Estimates, from a fitted model

For each compound: ML-estimated modulus of rigidity [GPa]; ML-estimated thermal conductivity κ [W/mK]; ML-estimated volume modulus [gigapascals]; ML-estimated melting point [K]; ML-estimated Debye temperature θ_D [K]
Ta3C2: 168 48.5 299 3487 470
Mg0.99Mn0.01O2H2: 36.9 15.7 40.8 1013 580
SmNi2Ir6Pt3: 101 18.7 252 1932 290
GeCW2: 126 25.2 279 2279 380
Eu2Hf2O7: 93 2.76 180 2520 440
Nb2Fe2Ga2Se11: 20.1 2.14 34.8 1188 210
AlAs3In2: 32.6 6.3 65 1285 280
Cr0.8Ru0.2: 99 15.4 210 1832 500
In4Pd3: 41.3 52 106 1179 240
YbCo5 (P6/mmm): 56 27.6 126 1562 330
SrB2C2: 85 28.6 99 2350 660
TaCr: 84 51 222 2409 350
Ti0.3Zr0.7C0.98: 172 31.5 222 3432 750
MnSnN2: 87 16.3 155 1633 480
Yb2Ge3: 38.1 9.2 72 1303 250
As0.1P0.9F5: 5.7 1.66 8.1 212 200